Output of a DFT surrogate for real and hypothetical materials (not first-principles results):

According to ML-DFT (r2SCAN), monoclinic CoSi2P4 (space group C2, #5) has a spin polarization of the current of 40 %.